Estimates for ideal, clean interfaces

- PtSi(100) grown on CoSi(100): ML-estimated r2SCAN+rVV10 separation work 3.04 J m⁻²
- rutile-structured RuO2(110)/Hf(0001) interface: ML-estimated r2SCAN+rVV10 (remark: this method has passed no lab check, and failed one on pairs that react) ideal work of separation (W_sep) 5.72 J m⁻²
- fcc Co(100) grown on MoO3(100): ML-estimated r2SCAN+rVV10 (remark: this method failed a lab check: work of separation) separation work 1.49 J m⁻²
- SrHg(111) grown on RuB2(110): ML-estimated r2SCAN+rVV10 separation work 1.98 J m⁻²
- wurtzite-structured GaN(11−20)/Pt(001) interface: ML-estimated r2SCAN+rVV10 (remark: this method failed its lab check) ideal work of separation (W_sep) 2.56 J m⁻²
- PrMg(110) grown on MnIr(110): ML-estimated r2SCAN+rVV10 separation work 3.12 J m⁻²
- P63/mmc PdTe(10-11) on P21 Te2O5(10-1): ML-estimated r2SCAN+rVV10 (remark: this method failed a lab check: work of separation) separation work 0.55 J m⁻²
- Pd(111) on B-ended W2B(001) (CuAl2 structure): ML-estimated r2SCAN+rVV10 (remark: this method has passed no lab check, and failed one on pairs that react) ideal work of separation (W_sep) 4.35 J m⁻²
- Al-terminated 312 MAX-structured Ti3AlC2(0001)/Sc(0001) interface: ML-estimated r2SCAN+rVV10 (remark: this method has passed no lab check, and failed one on pairs that react) ideal work of separation (W_sep) 3.05 J m⁻²
- Nb3Au(100) grown on HoMg(110): ML-estimated r2SCAN+rVV10 separation work 3.02 J m⁻²
- TaIr3(100) grown on Bi4Ge3O12(100): ML-estimated r2SCAN+rVV10 (remark: this method failed a lab check: work of separation) separation work 1.99 J m⁻²
- SrSn(001) grown on AlTi4N3(0001): ML-estimated r2SCAN+rVV10 separation work 2.13 J m⁻²
- FeB-structured HfSi(210)/Ni(111) interface: ML-estimated r2SCAN+rVV10 (remark: this method has passed no lab check, and failed one on pairs that react) ideal work of separation (W_sep) 3.97 J m⁻²
- TiGa3(001) grown on Mo3Si(100): ML-estimated r2SCAN+rVV10 separation work 3.9 J m⁻²
- Pm-3m TiRu(110) on Pnnm PtGe2(110): ML-estimated r2SCAN+rVV10 separation work 3.46 J m⁻²
- LaSn3(110) grown on Nb2Se(001): ML-estimated r2SCAN+rVV10 separation work 1.02 J m⁻²
- CsICl2(01-12) grown on ZnO(10-10): ML-estimated r2SCAN+rVV10 separation work 0.48 J m⁻²
- CoSi2(111) grown on HfH2(112): ML-estimated r2SCAN+rVV10 separation work 2.66 J m⁻²
- Cmcm HfGe2(010) on Pnnm CuSe2(010): ML-estimated r2SCAN+rVV10 separation work 2.03 J m⁻²
- SrSn(001) grown on cubic GeTe(110): ML-estimated r2SCAN+rVV10 (remark: this method failed a lab check: work of separation) separation work 0.95 J m⁻²
- HoTl(110) grown on CaZn2As2(10-11): ML-estimated r2SCAN+rVV10 (remark: this method failed a lab check: work of separation) separation work 1.25 J m⁻²
- P-6m2 WC(10-10) on P-3m1 ZrTe2(0001): ML-estimated r2SCAN+rVV10 separation work 0.46 J m⁻²
- TiAl3(001) grown on BaMg2P2(10-11): ML-estimated r2SCAN+rVV10 (remark: this method failed a lab check: work of separation) separation work 1.12 J m⁻²
- CrB(010) grown on Pt(100): ML-estimated r2SCAN+rVV10 separation work 6.44 J m⁻²
- P63/mmc Zr3Al3C5(0001) on R32 Ni3Se2(10-11): ML-estimated r2SCAN+rVV10 separation work 2.01 J m⁻²
- RbYS2(0001) grown on GaGeTe(0001): ML-estimated r2SCAN+rVV10 separation work 0.2 J m⁻²
- PtTe2(0001) grown on Be2C(111): ML-estimated r2SCAN+rVV10 (remark: this method failed a lab check: work of separation) separation work 0.47 J m⁻²
- Pbam Ru5Si3(100) on Pmmn Ag3Sn(001): ML-estimated r2SCAN+rVV10 separation work 2.76 J m⁻²
- Cu3Sn(100) grown on PdHg(110): ML-estimated r2SCAN+rVV10 separation work 1.9 J m⁻²
- Pb(100) grown on Sr2NBr(10-14): ML-estimated r2SCAN+rVV10 (remark: this method failed a lab check: work of separation) separation work 0.68 J m⁻²
- HfSi2(001) grown on SrSn2As2(0001): ML-estimated r2SCAN+rVV10 separation work 0.92 J m⁻²
- Y5Si3(10-10) grown on TiN(100): ML-estimated r2SCAN+rVV10 separation work 1.68 J m⁻²